Surrogate-model predictions

theta-Al2O3 (C2/m), pair made of a Ta dopant on an Al site and a S dopant on an O site by estimated HSE06 -> complex binding energy (isolated defects minus complex) for neutral pair from neutral constituents 0.52 eV
InGaZnO4 (P2/m), pair made of the Ga vacancy and a Sr dopant on an In site, compositionally ordered alloy by ML-predicted HSE06 -> complex binding energy (isolated defects minus complex) for (Sr(In)-V(Ga))^• from Sr(In)^• + V(Ga)^× 1.72 eV
HfZrO4 (Pc), Ti on Zr's site next to interstitial Li, an ordered alloy by surrogate HSE06 -> complex binding energy (isolated defects minus complex) for (Ti(Zr)-Li(i))^• from Ti(Zr)^× + Li(i)^• 0.31 eV
4H-SiC (P63mc), Ti on Si's site next to interstitial Be by ML-predicted HSE06 (remark: shallow levels aren't counted) -> (+1/+2) defect level above the top of the valence band 1.86 eV
ZnTe (F-43m), P on Zn's site next to interstitial Ni by ML-estimated HSE06 (remark: shallow levels aren't counted) -> (+1/+2) defect level above the top of the valence band 0.1 eV
monoclinic HfO2 (P21/c), Nb on Hf's site next to Ti on Hf's site by ML-HSE06 -> complex binding energy (isolated defects minus complex) for (Nb(Hf)-Ti(Hf))′ from Nb(Hf)^× + Ti(Hf)′ 0.09 eV
wurtzite ZnO (P63mc), pair made of the Zn vacancy and a P dopant on a Zn site by ML-HSE06 (remark: shallow levels aren't counted) -> (+1/+2) defect level above the top of the valence band 0.2 eV
β-Ga2O3 (C2/m), pair made of a Si dopant on a Ga site and a B dopant on a Ga site by ML-predicted HSE06 -> complex binding energy (isolated defects minus complex) for (B(Ga)-Si(Ga))^•• from B(Ga)^• + Si(Ga)^• -0.13 eV
monoclinic ZrO2 (P21/c), interstitial F next to interstitial Ni by surrogate HSE06 (remark: shallow levels aren't counted) -> (-1/0) defect level above the top of the valence band 3.39 eV
CuAu-I ordered InGaAs2 (P-4m2), F on As's site next to P on In's site, an ordered alloy by ML-estimated HSE06 (remark: shallow levels aren't counted) -> (0/+1) defect level below the bottom of the conduction band 0.05 eV
rhombohedral LaAlO3 (R-3c), Ga on La's site next to P on O's site by ML-estimated HSE06 -> complex binding energy (isolated defects minus complex) for neutral pair from neutral constituents 1.3 eV
diamond (C), pair made of the C self-interstitial and an Ag substitutional by ML-estimated HSE06 -> complex binding energy (isolated defects minus complex) for Fermi energy at the valence band edge 5.38 eV